Estimated by a model fitted to DFT

* monoclinic HfO2, nitrogen dopant on an oxygen site adjacent to a nitrogen dopant on an oxygen site (N_O–N_O): ML-HSE06 (remark: shallow levels aren't counted) (3+/4+) defect level above the top of the valence band 1.28 eV
* β-Ga2O3 (C2/m), Ag on Ga's site next to interstitial F: estimated HSE06 (remark: shallow levels aren't counted) (1+/2+) defect level above the top of the valence band 0.2 eV